{"compound": "GaP/In0.5625Ga0.4375As0.1875P0.8125 on GaAs0.375P0.625(001)", "method": "ML-HSE06 + SOC", "remark": "this method failed a lab check", "valence band lineup (first layer measured from the second layer) [eV]": -0.26}
{"compound": "In0.5Ga0.5Sb/In0.3125Al0.25Ga0.4375Sb on In0.125Al0.875Sb(001)", "method": "ML-HSE06 + SOC", "remark": "this method failed a lab check", "valence band lineup (first layer measured from the second layer) [eV]": 0.16}
{"compound": "Hg0.25Zn0.4375Mg0.3125S0.0625Se0.5625Te0.375/Hg0.4375Cd0.25Mg0.3125S0.875Se0.125 heterojunction on a (001) InP substrate", "method": "ML-HSE06 + SOC", "remark": "this method failed a lab check", "valence band lineup (first layer measured from the second layer) [eV]": 0.81}
{"compound": "InAs1−xPx (x = 0.5625)/Si1−xGex (x = 0.875) heterojunction on a (001) InP substrate", "method": "ML-HSE06 + SOC", "remark": "this method failed a lab check", "valence band lineup (first layer measured from the second layer) [eV]": -0.70}
{"compound": "InxGa1−xAs (x = 0.5)/AlAs heterojunction on a (110) AlSb substrate", "method": "ML-HSE06 + SOC", "remark": "this method failed a lab check", "valence band lineup (first layer measured from the second layer) [eV]": 0.35}
{"compound": "GaAs0.8125Sb0.1875/Al0.125Ga0.875As on AlAs0.4375P0.5625(001)", "method": "ML-HSE06 + SOC", "remark": "this method failed a lab check", "valence band lineup (first layer measured from the second layer) [eV]": 0.41}
{"compound": "AlxGa1−xP (x = 0.8125)/GaAs1−xPx (x = 0.0625) heterojunction on a (001) GaAs substrate", "method": "ML-HSE06 + SOC", "remark": "this method failed a lab check", "valence band lineup (first layer measured from the second layer) [eV]": -0.78}
{"compound": "Al0.0625Ga0.9375As0.6875P0.3125/In0.1875Al0.5Ga0.3125P heterojunction on a (110) Ge substrate", "method": "ML-HSE06 + SOC", "remark": "this method failed a lab check", "valence band lineup (first layer measured from the second layer) [eV]": 0.55}
{"compound": "GaAs/AlxGa1−xAs (x = 0.0625) heterojunction on a (001) AlP substrate", "method": "ML-HSE06 + SOC", "remark": "this method failed a lab check", "valence band lineup (first layer measured from the second layer) [eV]": 0.04}
{"compound": "Si1−xGex (x = 0.625)/Si1−xGex (x = 0.28125) heterojunction on a (001) ZnSe substrate", "method": "ML-HSE06 + SOC", "remark": "this method failed a lab check", "valence band lineup (first layer measured from the second layer) [eV]": 0.20}
{"compound": "Ge1−xSnx (x = 0.125)/Si1−xGex (x = 0.34375) heterojunction on a (001) GaAs substrate", "method": "ML-HSE06 + SOC", "remark": "this method failed a lab check", "valence band lineup (first layer measured from the second layer) [eV]": 0.69}
{"compound": "Si1−xGex (x = 0.90625)/Si1−xGex (x = 0.15625) heterojunction on a (001) Si substrate", "method": "ML-HSE06 + SOC", "remark": "this method failed a lab check", "valence band lineup (first layer measured from the second layer) [eV]": 0.79}
{"compound": "In0.25Al0.125Ga0.625N/HgxZn1−xO (x = 0.1875) heterojunction on a (0001) GaN substrate", "method": "ML-HSE06 + SOC", "remark": "this method failed a lab check", "valence band lineup (first layer measured from the second layer) [eV]": -0.06}
{"compound": "AlxGa1−xAs (x = 0.0625)/AlxGa1−xAs (x = 0.375) heterojunction on a (001) InP substrate", "method": "ML-HSE06 + SOC", "remark": "this method failed a lab check", "valence band lineup (first layer measured from the second layer) [eV]": 0.18}
{"compound": "In0.375Al0.25Ga0.375As0.1875Sb0.8125/In0.8125Ga0.1875As0.5P0.5 heterojunction on a (001) InAs0.625P0.375 substrate", "method": "ML-HSE06 + SOC", "remark": "this method failed a lab check", "valence band lineup (first layer measured from the second layer) [eV]": 0.71}
{"compound": "ZnxCd1−xSe (x = 0.4375)/InxAl1−xAs (x = 0.625) heterojunction on a (001) Hg0.25Mg0.75Se substrate", "method": "ML-HSE06 + SOC", "remark": "this method failed a lab check", "valence band lineup (first layer measured from the second layer) [eV]": -0.66}
{"compound": "MgxZn1−xO (x = 0.25)/GaN heterojunction on a (0001) In0.125Ga0.875N substrate", "method": "ML-HSE06 + SOC", "remark": "this method failed a lab check", "valence band lineup (first layer measured from the second layer) [eV]": -0.18}
{"compound": "In0.125Ga0.875As0.9375P0.0625/GaAs1−xPx (x = 0.75) heterojunction on a (110) Ge substrate", "method": "ML-HSE06 + SOC", "remark": "this method failed a lab check", "valence band lineup (first layer measured from the second layer) [eV]": 0.27}
{"compound": "Hg0.4375Mg0.5625S0.375Se0.625/Hg0.125Zn0.25Cd0.625S0.875Te0.125 heterojunction on a (001) MgSe0.875Te0.125 substrate", "method": "ML-HSE06 + SOC", "remark": "this method failed a lab check", "valence band lineup (first layer measured from the second layer) [eV]": -0.26}
{"compound": "InxGa1−xAs (x = 0.25)/GaAs1−xSbx (x = 0.1875) heterojunction on a (001) GaAs substrate", "method": "ML-HSE06 + SOC", "remark": "this method failed a lab check", "valence band lineup (first layer measured from the second layer) [eV]": -0.19}
{"compound": "AlxGa1−xN (x = 0.375)/InxGa1−xN (x = 0.25) heterojunction on a (10−10) AlN substrate", "method": "ML-HSE06 + SOC", "remark": "this method failed a lab check", "valence band lineup (first layer measured from the second layer) [eV]": -0.66}
{"compound": "AlxGa1−xP (x = 0.8125)/In0.1875Al0.6875Ga0.125P heterojunction on a (001) GaAs0.1875P0.8125 substrate", "method": "ML-HSE06 + SOC", "remark": "this method failed a lab check", "valence band lineup (first layer measured from the second layer) [eV]": -0.14}
{"compound": "GaAs1−xSbx (x = 0.75)/AlxGa1−xAs (x = 0.125) heterojunction on a (001) InP substrate", "method": "ML-HSE06 + SOC", "remark": "this method failed a lab check", "valence band lineup (first layer measured from the second layer) [eV]": 0.54}
{"compound": "GaAs1−xPx (x = 0.125)/GaAs heterojunction on a (110) AlAs0.6875P0.3125 substrate", "method": "ML-HSE06 + SOC", "remark": "this method failed a lab check", "valence band lineup (first layer measured from the second layer) [eV]": -0.08}